Output of a DFT surrogate for real and hypothetical materials.

[ML-r²SCAN+rVV10] triclinic gadolinium chromium molybdenum oxide Gd4Cr5MoO24 (space group P1): density = 4.76 g/cm³
[ML-DFT-r2SCAN] tetragonal strontium vanadium gallium fluoride SrV2GaF (space group P4/mmm): L* value = 74.6
[ML-r²SCAN+rVV10] litharge-structured PbO(001) covered by RuAl(110): interface distance d_int = 2.53 Å
[ML-DFT-r2SCAN] monoclinic ordered BaPt3Ge0.5Si0.5 (space group C2/m): reflectivity for light of wavelength 650 nm = 51.7 %